## CrNi3Po4Se2 (space group R-3m)
ML-r²SCAN+rVV10 results
D_calc: 9.05 g/cm^3